Task: estimate the ML-r2SCAN result for Ta13.2Al11.6Hf8.3O66.9 glass (remark: a learned potential made the glass).
Answer: static dielectric constant ε_0 14.6

Task: estimate the ML-r2SCAN result for amorphous W32Zn28Ga26Hf14 oxide (remark: a learned potential made the glass).
Answer: static dielectric constant ε_0 11.9

Q: What does ML-r2SCAN give for germanium-arsenic-sulfur glass (41 at.% Ge, 8 at.% As and 51 at.% S) (remark: a learned potential made the glass)?
A: The static dielectric constant ε_0 is 13.0.

Q: What does ML-r2SCAN give for Hf30.7Y6.3O47.2N15.7 glass (remark: a learned potential made the glass)?
A: The static dielectric constant ε_0 is 21.9.

Task: estimate the ML-r2SCAN result for amorphous Ti51La49 oxide (remark: a learned potential made the glass).
Answer: static dielectric constant ε_0 24.9

Q: What does ML-r2SCAN give for amorphous Ti50Hf29Al21 oxide (remark: a learned potential made the glass)?
A: The static dielectric constant ε_0 is 20.9.

Q: What does ML-r2SCAN give for amorphous Al60Nb40 oxide (remark: a learned potential made the glass)?
A: The static dielectric constant ε_0 is 13.7.

Task: estimate the ML-r2SCAN result for germanium-arsenic-tellurium-selenium glass (28 at.% Ge, 27 at.% As, 29 at.% Te and 16 at.% Se) (remark: a learned potential made the glass).
Answer: static dielectric constant ε_0 18.5